Machine-learning estimates, not calculations

Q: What does ML-predicted r²SCAN+rVV10 give for hexagonal Si₃N₄ (0001) on top of cubic CdF₂ (111)?
A: The work of separation (WoS) is 2.7 J m⁻².

Task: estimate the ML-predicted r²SCAN+rVV10 result for tetragonal MoO₂ (001) on top of tetragonal BaMoO₄ (001) (remark: this method failed a lab check: work of separation).
Answer: work of separation (WoS) 1.1 J m⁻²

Q: What does ML-predicted r²SCAN+rVV10 give for hexagonal Ti₂AlC (0001) on top of body-centered cubic W (111)?
A: The work of separation (WoS) is 4.3 J m⁻².

Task: estimate the ML-predicted r²SCAN+rVV10 result for trigonal MgBr₂ (0001) on top of NaCl-type KH (100).
Answer: work of separation (WoS) 0.1 J m⁻²

Q: What does ML-predicted r²SCAN+rVV10 give for an Ag (001) coating on W₅Si₃ (101) (W5Si3 structure) (remark: this method has passed no lab check, and failed one on pairs that react)?
A: The interfacial cleavage energy is 2.5 J m⁻².

Q: What does ML-predicted r²SCAN+rVV10 give for hexagonal LaGa₂ (101̄1) on top of trigonal Cs₂PtC₂ (101̄0) (remark: this method failed a lab check: work of separation)?
A: The work of separation (WoS) is 0.5 J m⁻².

Q: What does ML-predicted r²SCAN+rVV10 give for orthorhombic perovskite LaCrO₃ (001) on top of hexagonal ZnO (112̄0)?
A: The work of separation (WoS) is 1.6 J m⁻².

Q: What does ML-predicted r²SCAN+rVV10 give for P63/mmc Ti(10-11) on R-3 BaSnF6(01-12) (remark: this method failed a lab check: work of separation)?
A: The work of separation (WoS) is 3.5 J m⁻².

Task: estimate the ML-predicted r²SCAN+rVV10 result for post-perovskite CaPtO₃ (010) on top of SnSe (111) (Cmcm).
Answer: work of separation (WoS) 1.5 J m⁻²

Q: What does ML-predicted r²SCAN+rVV10 give for CrB-type NiB (010) on top of trigonal Se (101̄0) (remark: this method failed a lab check: work of separation)?
A: The work of separation (WoS) is 1.1 J m⁻².

Task: estimate the ML-predicted r²SCAN+rVV10 result for P63/mmc Hf(0001) on Pm-3m NdB6(111).
Answer: work of separation (WoS) 3.2 J m⁻²

Q: What does ML-predicted r²SCAN+rVV10 give for Cmcm SrSn(001) on Fm-3m ZrN(100)?
A: The work of separation (WoS) is 1.1 J m⁻².

Q: What does ML-predicted r²SCAN+rVV10 give for R-3m As(0001) on P63mc GaN(0001)B (remark: this method failed a lab check: work of separation)?
A: The work of separation (WoS) is 0.8 J m⁻².

Q: What does ML-predicted r²SCAN+rVV10 give for Fm-3m BaS(100) on F-43m SiC(100)?
A: The work of separation (WoS) is 2 J m⁻².

Q: What does ML-predicted r²SCAN+rVV10 give for C2/m NbSb2(20-1) on Pm-3m SrHg(111)?
A: The work of separation (WoS) is 1.4 J m⁻².

Q: What does ML-predicted r²SCAN+rVV10 give for trigonal MgCl₂ (0001) on top of zircon-type HfSiO₄ (101)?
A: The work of separation (WoS) is 0.4 J m⁻².